Machine-learning estimates, not calculations

formula  theory  separation work [J/m2]
P4/mcc TaTe4(100) on C2/c Pd5B2(201)  ML-r2SCAN+rVV10  1.5
film of NiSi (001) [Pnma] on LuIr2 (110) [Fd-3m]  ML-r2SCAN+rVV10  4.1